amorphous Zr0.6Mg0.4O1.6 on monolayer WSe2
functional: ML-r²SCAN with hybrid band edges
remark: a learned potential made the glass; this method failed a lab check
electron barrier: 1.91 eV